crystal & method & remark & electron barrier height [eV] \\
\hline
ThGe (100) deposited on AlN (10-10) & ML-r²SCAN+rVV10 with HSE06 band edges & this method failed a lab check & 2.65 \\